Estimates from a network trained on simulations for real and hypothetical materials:

With ML-r2SCAN, we obtain for rhombohedral Sr$_{3}$Cu$_{7}$Al$_{2}$ [R$\bar{3}$m] an interband ε$_{2}$ at 3 eV of 7.0. Calculations on the HfMo$_{2}$ (110) (Fd$\bar{3}$m)/bismuth selenide (0001) (R$\bar{3}$m) interface with ML-r2SCAN+rVV10 yield an interfacial dipole of -1.2 eV. Calculations on orthorhombic Sr$_{3}$LaFe$_{4}$O$_{12}$ [Pmm2] with ML-r2SCAN+U yield a resistivity × MFP, worst axis of 49 ×10⁻¹⁶ Ω m². With ML-r2SCAN, we obtain for tetragonal CaCdHfS$_{4}$ [P4$_{1}$22] (300 K) a κ$_{lat}$ (c axis) of 3.3 W m⁻¹ K⁻¹. With ML-r2SCAN, we obtain for rhombohedral BiPoONF$_{2}$ [R$\bar{3}$c] a universal anisotropy factor A$_{U}$ of 0.7. With ML-r2SCAN, we obtain for CaLaNi2In4 [Amm2] a reflectivity at 650 nm of 52 %. Calculations on monoclinic TaSc$_{2}$S [C2/m] with ML-r2SCAN yield a bulk modulus under hydrostatic loading of 97 GPa. With ML-r2SCAN+rVV10 shifted to the HSE06 gap, we obtain for monoclinic Ba$_{2}$NaSn$_{2}$SbCl$_{16}$ [C2/m] a 589 nm refractive index of 1.9. Calculations on trigonal NaLiP$_{2}$O$_{6}$ [P3] with ML-r2SCAN yield a r²SCAN bandgap excluding SOC of 6.5 eV. Calculations on rhombohedral Ba$_{2}$SeS [R$\bar{3}$m] with ML-r2SCAN+rVV10 yield a ratio of bulk to shear moduli (K/G) of 1.7. Calculations on hexagonal Zr$_{5}$Sn$_{3}$Si [P6$_{3}$/mcm] with ML-r2SCAN yield a reflection dip wavelength λ$_{dip}$ of 476 nm. Calculations on hexagonal Y$_{5}$NiAl$_{3}$ [P6$_{3}$/mcm] with ML-r2SCAN yield an abs(P(E$_{F}$)) of 6 %.